{"formula": "Mg2BN2Br", "sg": "C2/c", "case": "(110) surface", "xc": "ML-r2SCAN+rVV10", "γ_surf [J m⁻²]": 0.8}
{"formula": "SrSb", "sg": "Immm, orthorhombic", "case": "(013)-oriented surface", "xc": "ML-r²SCAN", "γ_surf [J m⁻²]": 0.5}
{"formula": "Nb₂V₃W", "sg": "R-3m, rhombohedral", "case": "(0001)-oriented surface", "xc": "ML-r²SCAN", "γ_surf [J m⁻²]": 3.2}
{"formula": "SrTiSi₂O₇", "sg": "P2₁/c, monoclinic", "case": "(11-1)-oriented surface", "xc": "ML-r²SCAN", "γ_surf [J m⁻²]": 1.0}
{"formula": "Y₅CuBi₂TeAs₃", "sg": "Pnma, orthorhombic", "case": "(210)-oriented surface", "xc": "ML-r²SCAN", "γ_surf [J m⁻²]": 0.8}
{"formula": "SbBr", "sg": "C2/m, monoclinic", "case": "(101)-oriented surface", "xc": "ML-r2SCAN+rVV10", "γ_surf [J m⁻²]": 0.2}
{"formula": "Nd₅CdTe₄", "sg": "I4/m, tetragonal", "case": "(114)-oriented surface", "xc": "ML-r2SCAN+rVV10", "γ_surf [J m⁻²]": 0.7}
{"formula": "Ga₅AsN₆", "sg": "Cmc2₁, orthorhombic", "case": "(100)-oriented surface", "xc": "ML-r²SCAN", "γ_surf [J m⁻²]": 0.7}
{"formula": "ScIn₂N₃", "sg": "I4/mmm, tetragonal", "case": "(001)-oriented surface", "xc": "ML-r²SCAN", "γ_surf [J m⁻²]": 1.0}
{"formula": "Ti4GaP3", "sg": "P1", "case": "(010) surface", "xc": "ML-r²SCAN", "γ_surf [J m⁻²]": 1.6}
{"formula": "YScZrO₅", "sg": "P31m, trigonal", "case": "(11-20)-oriented surface", "xc": "ML-r²SCAN", "γ_surf [J m⁻²]": 1.1}
{"formula": "LiAlTiS₄", "sg": "I-4, tetragonal", "case": "(112)-oriented surface", "xc": "ML-r²SCAN", "γ_surf [J m⁻²]": 0.5}